Surrogate-model predictions

estimated r2SCAN+rVV10 run on TaO2 (101)/NbRu (111) junction finished: work of interfacial separation = 3.08 J/m^2
estimated r2SCAN+rVV10 run on Nb (110) deposited on zinc blende-structured SiC (110) (remark: this method failed its lab check) finished: work of separation (WoS) = 3.94 J/m^2
estimated r2SCAN+rVV10 run on YP (100)/ZnTe (110) junction (remark: this method failed a lab check: work of separation) finished: work of interfacial separation = 0.4 J/m^2
estimated r2SCAN+rVV10 run on I41md NbP(001) on P212121 Ag2GeO3(001) (remark: this method failed a lab check: work of separation) finished: work of interfacial separation = 3.28 J/m^2